The (0001) surface of Hg2ZnTeO6 [R-3] was studied in ML-r²SCAN, where its surface energy equals 0.69 J/m².